Estimates only: a machine-learned model predicted what each named method would give, and no value below is a calculation or measurement. Some random noise has been added.

For a system consisting of the nearest-neighbour pair of one Ge atom in place of a host La atom and substitutional Cd on the La site in La2O3 (P-3m1), the ML-predicted HSE06 binding energy (separated minus paired, all defects neutral) is 3.8 eV.
For an interface holding 1.3e15 atoms/cm² of Ti between Sn(100) and rock salt-type TaC(001) (remark: not checked against measurements), the impurity-modified work of separation expected from ML-predicted r2SCAN is about 2.74 J/m2.
The binding energy (cost of moving the two defects far apart, all species neutral) for C at an interstitial site directly beside the F_i defect in α-Al2O3, according to ML-predicted HSE06, is about 3.19 eV.
For one Na atom in an interstitial position in the interfacial region of ZrSi2/Ge(001) (remark: an idealized interface), the segregation energy expected from ML-predicted r2SCAN is about -1.5 eV.
The ML-predicted r2SCAN value of the separation energy per unit area (after relaxation, impurity kept on the side that minimizes the energy) for the interface between Co(0001) and corundum-type In2O3(01-12) containing B at an areal density of 12.6 nm^-2 (remark: not checked against measurements) is about 2.38 J/m2.
We consider an extra F atom between lattice sites trapped by a vacant site bordered by four C in substitutional positions in Ge (Fd-3m), for which the ML-predicted HSE06 attachment energy (one extra neutral interstitial joining a neutral cluster, positive if bound) is about 1.9 eV.
What does ML-predicted r2SCAN+rVV10 give for the relaxed adhesion energy (work per area to split the interface, minimized over which surface keeps the impurity) of the interface between Ta(110) and C-ended Ti3AlC(111) (antiperovskite structure) containing Mg at an areal density of 6.7 nm^-2 (remark: this method has passed no lab check, and failed one on pairs that react)? 2.31 J/m2.
Result for the Pd(001)/HfO2(210) (polar orthorhombic hafnia structure) interface after the addition of 0.94 ML of C (remark: not checked against measurements), ML-predicted r2SCAN level, relaxed work of separation: 0.89 J/m2.
For the interfacial work of separation (both surfaces relaxed, impurity retained by the one that binds it more strongly) of an interface holding F at 4.3 atoms per nm² between Au(111) and MoB(112) (α-MoB structure) (remark: this method has passed no lab check, and failed one on pairs that react), ML-predicted r2SCAN+rVV10 yields 1.48 J/m².
Applied to In(101) bonded to TaSi2(11-21) (C40 structure) with Ti at a dose of 4.3e14 cm^-2 in between (remark: not checked against measurements), ML-predicted r2SCAN gives the separation energy per unit area (after relaxation, impurity kept on the side that minimizes the energy) as 2.19 J/m2.
Modelling a single F interstitial and Ti on the Be sublattice on neighbouring sites in BeO (P63mc) with ML-predicted HSE06, one finds that the complex binding energy (sum of the two neutral formation energies minus that of the neutral pair) is 7.64 eV.
For the relaxed film-substrate work of separation for Mo(110) in contact with Ti-ended tetragonal perovskite-type PbTiO3(100) across an interface containing 6.1e14 atoms/cm² of C (remark: this method failed a lab check: a work of adhesion's change between two substrates), the ML-predicted r2SCAN+rVV10 value is 1.20 J/m2.
